Estimates, from a fitted model

# ML-estimated band gap E_g [eV]; ML-estimated hardness [HV]; ML-estimated Debye temperature θ_D [K]; ML-estimated atomic volume [Å³ per atom]
PbV2Bi2O9 is 2.32, 340, 281, 14.40
NaH0.95SeO4F0.05 is 4.99, 150, 320, 13.01
SrOs0.4Ru0.6O3 is 0.43, 1100, 370, 12.26
Cl3Fe0.6Ga2.4O6W is 2.76, 390, 281, 17.65
YBTe3 is 1.02, 240, 182, 29.1
Y0.2Al0.8N [No. 186] is 4.53, 1500, 695, 11.48
Ga1.9Ag0.32S2.68 is 2.86, 370, 285, 21.4
Gd2CBr2 [No. 164] is 0.49, 280, 209, 25.3